Surrogate-model predictions

We ran surrogate r2SCAN on the -4 state of vacancy-mediated Cd_Si (V_Si partner) in 4H-SiC and found that its hopping barrier for long-range diffusion is 3.44 eV.
We ran ML-r2SCAN on the Sb interstitial [-1] in TiO2 (rutile) and found that its long-range migration barrier is 1.08 eV.